Estimates, from a fitted model

Just to confirm, the room-temperature ML-estimated energy gap of Pr(GaSe2)3 is 2.2 electron-volts.
It is known that Pnma Sb4Se4Br3Cl has an ML-estimated band gap of 1.67 eV.
Table 1. Selected properties of Ag2SrSiSe4. ML-estimated band gap energy: 1.44 electron volts
Datasheet — RbInBr4
ML-estimated fundamental gap ........ 3.96 eV
Hint: K5Zn3Sb3Pt6S22 has an ML-estimated band gap of 1.96 eV.
The ML-estimated band gap associated with TmBiP2O8 is 5.97 electron volts.
Re: ML-estimated band gap of Tb0.02Bi0.98VO4
It's 2.6 eV.
The ML-estimated energy gap of NaTmSe2 at room temperature is 3.2 electron-volts.